| Crystal | Space group | System | Functional | Remark | Result |
|---|---|---|---|---|---|
| orthorhombic Mg9GaBiS15 | Aea2 | - | ML-HSE | - | electronic permittivity 5.32 |
| amorphous 61.3In2O3–38.7HfO2 (mol%) | - | - | ML-r2SCAN+rVV10 | a learned potential made the glass | Young's modulus 115 GPa |
| amorphous Fe81B10Si9 | - | - | ML-r²SCAN | a learned potential made the glass | density 7.20 g/cm³ |
| cubic LaScO3 | Pm-3m | oxygen vacancy diffusion, ion charge: -2, path: the easiest | ML-r2SCAN on a learned potential's paths | - | migration barrier 0.40 eV |